Machine-learning estimates, not calculations

the ZnS(110) (F-43m)/ZnAs2(100) (P21/c) interface was studied in estimated r²SCAN+rVV10, where its W_sep equals 0.3 J m⁻².
Within estimated r²SCAN+rVV10, the ScPt(111) (Pm-3m)/CrSb(0001) (P63/mmc) interface is found to have a W_sep of 2.1 J m⁻².
Pmmn RuB2(110) on Pm-3m ScPt3(110) was studied in estimated r²SCAN+rVV10, where its W_sep equals 4.5 J m⁻².
the Pd2B(101) (Pnnm)/Sn(100) (I41/amd) interface was studied in estimated r²SCAN+rVV10, where its W_sep equals 2 J m⁻².
the MoP(10-10) (P-6m2)/ZnSiN2(100) (Pna21) interface was studied in estimated r²SCAN+rVV10 (remark: this method failed a lab check: work of separation), where its W_sep equals 1.8 J m⁻².
the CaAg(001) (Cmcm)/RhSi(110) (P213) interface was studied in estimated r²SCAN+rVV10, where its W_sep equals 2.1 J m⁻².
the BeS(100) (F-43m)/ZrGeO4(001) (I41/a) interface was studied in estimated r²SCAN+rVV10, where its W_sep equals 2 J m⁻².
Within estimated r²SCAN+rVV10, the Ti3Se4(10-10) (P63/m)/Fe3Al(111) (Fm-3m) interface is found to have a W_sep of 1.9 J m⁻².
Within estimated r²SCAN+rVV10, the Hf2Si(101) (I4/mcm)/Sr(10-11) (P63/mmc) interface is found to have a W_sep of 1.5 J m⁻².
P63/mmc Co(10-11) on Ibam SiSe2(110) was studied in estimated r²SCAN+rVV10 (remark: this method failed a lab check: work of separation), where its W_sep equals 0.8 J m⁻².
the YbPd(110) (Pm-3m)/LaZn(110) (Pm-3m) interface was studied in estimated r²SCAN+rVV10, where its W_sep equals 2.1 J m⁻².
P63/mmc Cr2AlC(0001) on R-3m MgB9N(0001) was studied in estimated r²SCAN+rVV10 (remark: this method failed a lab check: work of separation), where its W_sep equals 4.9 J m⁻².
the ZrRh3(100) (Pm-3m)/Ni3Si(100) (Pm-3m) interface was studied in estimated r²SCAN+rVV10, where its W_sep equals 4.9 J m⁻².
Within estimated r²SCAN+rVV10, the Ag(111) (Fm-3m)/SrHg(110) (Pm-3m) interface is found to have a W_sep of 1.7 J m⁻².
P21/c Mg3P2O8(011) on C2/c GdNbO4(010) was studied in estimated r²SCAN+rVV10, where its W_sep equals 0.8 J m⁻².
the Sn(100) (I41/amd)/Ti(10-11) (P63/mmc) interface was studied in estimated r²SCAN+rVV10, where its W_sep equals 3 J m⁻².
Fm-3m MnS(100) on Fm-3m KF(100) was studied in estimated r²SCAN+rVV10, where its W_sep equals 0.7 J m⁻².
the Ag2BaS2(10-11) (P-3m1)/CaMg2As2(10-11) (P-3m1) interface was studied in estimated r²SCAN+rVV10, where its W_sep equals 1.2 J m⁻².
Pm-3m LaPd3(111) on Fm-3m VH2(111) was studied in estimated r²SCAN+rVV10, where its W_sep equals 2.2 J m⁻².
Within estimated r²SCAN+rVV10, Im-3m Li(111) on Cmcm Sr3Sn2O7(100) (remark: this method failed a lab check: work of separation) is found to have a W_sep of 1.1 J m⁻².
Within estimated r²SCAN+rVV10, the Sb2S3(100) (Pnma)/RuAl2(001) (Fddd) interface is found to have a W_sep of 1.2 J m⁻².
Within estimated r²SCAN+rVV10, the TiGa3(112) (I4/mmm)/TaRu(111) (P4/mmm) interface is found to have a W_sep of 3.9 J m⁻².
Within estimated r²SCAN+rVV10, the Al(110) (Fm-3m)/AuZn(111) (Pm-3m) interface is found to have a W_sep of 2.4 J m⁻².
the FePt(101) (P4/mmm)/Lu(10-11) (P63/mmc) interface was studied in estimated r²SCAN+rVV10, where its W_sep equals 4 J m⁻².